Surrogate-model predictions

compound	method	remark	work of separation W_sep [J/m2]
hexagonal Mg(0001) on top of rhombohedral RbNdS2(10-14)	ML-r2SCAN+rVV10	this method failed a lab check: work of separation	0.42
orthorhombic Ba2ZnSb2(011) on top of orthorhombic BaPdS2(110)	ML-r2SCAN+rVV10	-	0.71
Pm-3m TmMg(100) on Pm-3m RuAl(100)	ML-r2SCAN+rVV10	-	4.51
CrB-type NiB(111) on top of tetragonal PrOCl(001)	ML-r2SCAN+rVV10	this method failed a lab check: work of separation	0.38
anti-Ruddlesden–Popper Ca4Bi2O(001) on top of cubic KCl(100)	ML-r2SCAN+rVV10	-	0.29
cubic TiIr3(111) on top of cubic YIr2(111)	ML-r2SCAN+rVV10	-	4.6
tetragonal Zr3Te(100) on top of cubic Cu3Au(100)	ML-r2SCAN+rVV10	-	2.94
Pm-3m AuZn(100) on P63/mmc K3Sb(10-10)	ML-r2SCAN+rVV10	this method failed a lab check: work of separation	0.87